Within ML-r²SCAN+rVV10, a monoclinic Rb₄As₂S₅(13-1) slab in No. 9 (from the bulk band edges) is found to have an E_vac − E_VBM of 4.28 eV. monoclinic GaAl₂P₃ in No. 9 was studied in ML-r²SCAN+rVV10, where its bulk elastic modulus equals 92 GPa.